ML-DFT (r2SCAN) gives SrCo2CuAl (I-4m2) an ε_2^inter(3 eV) of 10.3.
ML-DFT (r2SCAN) gives Hf2TaWC4 (P63/mmc) an ε_2^inter(3 eV) of 12.2.
ML-DFT (r2SCAN) predicts that La5Rh2Bi (I4/mcm) has an ε_2^inter(3 eV) of 14.2.
ML-DFT (r2SCAN) predicts that Mg2PtIr3 (P63/mmc) has an ε_2^inter(3 eV) of 14.7.
ML-DFT (r2SCAN) gives Y4Mg3 (I4/mmm) an ε_2^inter(3 eV) of 9.1.
ML-DFT (r2SCAN) gives CaMgIn2Sn2Pt2 (P4/nmm) an ε_2^inter(3 eV) of 12.3.
ML-DFT (r2SCAN) predicts that Ca3Mg2Sn (P-3m1) has an ε_2^inter(3 eV) of 7.66.
ML-DFT (r2SCAN) gives Ca2Pd (P-62m) an ε_2^inter(3 eV) of 5.50.
ML-r²SCAN+rVV10 predicts that Ce6Ni3Te2As2P3 (R3) has an ε_2^inter(3 eV) of 10.8.
ML-DFT (r2SCAN) predicts that Zr16Zn7CuIr7Pt (P4/mmm) has an ε_2^inter(3 eV) of 13.9.
ML-DFT (r2SCAN) gives MgHfTiIn (Pmmm) an ε_2^inter(3 eV) of 12.1.
ML-DFT (r2SCAN) predicts that Pt5Ga2Al (P4/mmm) has an ε_2^inter(3 eV) of 13.7.
ML-DFT (r2SCAN) gives ZrGa8Zn4 (I4/mmm) an ε_2^inter(3 eV) of 17.8.
ML-DFT (r2SCAN) gives Hf2ZrMn4Tc2Sn3 (R-3m) an ε_2^inter(3 eV) of 16.8.
ML-DFT (r2SCAN) predicts that Hf3Zr7Ni3N7 (R-3m) has an ε_2^inter(3 eV) of 10.1.
ML-DFT (r2SCAN) predicts that HfOsSi (Ima2) has an ε_2^inter(3 eV) of 19.8.
ML-DFT (r2SCAN) gives BaCuS3 (P21) an ε_2^inter(3 eV) of 2.10.
ML-DFT (r2SCAN) predicts that Zr2Ru5GeSi2 (P4/mbm) has an ε_2^inter(3 eV) of 20.6.
ML-DFT (r2SCAN) predicts that Zn2Si (Cmcm) has an ε_2^inter(3 eV) of 22.6.
ML-DFT (r2SCAN) gives Ni8GaSi2 (C2/m) an ε_2^inter(3 eV) of 8.9.
ML-DFT (r2SCAN) gives BaPt3SnSi (Cmcm) an ε_2^inter(3 eV) of 10.1.
ML-DFT (r2SCAN) predicts that SrAg7 (Fm-3m) has an ε_2^inter(3 eV) of 2.81.
ML-DFT (r2SCAN) predicts that BiAu6Zn5 (Cmmm) has an ε_2^inter(3 eV) of 9.1.
ML-DFT (r2SCAN) gives HfNi2Ca (Fm-3m) an ε_2^inter(3 eV) of 10.1.
ML-DFT (r2SCAN) predicts that Sr2BaSc (P4mm) has an ε_2^inter(3 eV) of 3.90.
ML-DFT (r2SCAN) gives ZrReP (P4/nmm) an ε_2^inter(3 eV) of 18.9.
ML-DFT (r2SCAN) predicts that CaAg2Zn9 (R-3m) has an ε_2^inter(3 eV) of 16.4.
ML-DFT (r2SCAN) predicts that V5WCr6 (F-43m) has an ε_2^inter(3 eV) of 28.3.
ML-DFT (r2SCAN) gives CaMg6Ga2 (P4/mmm) an ε_2^inter(3 eV) of 7.06.
ML-DFT (r2SCAN) predicts that ZrRh2Si (R3m) has an ε_2^inter(3 eV) of 17.0.
ML-DFT (r2SCAN) gives Ru5PtSb3 (P63/mcm) an ε_2^inter(3 eV) of 15.3.
ML-DFT (r2SCAN) predicts that Fe5VIr2 (P-4m2) has an ε_2^inter(3 eV) of 20.7.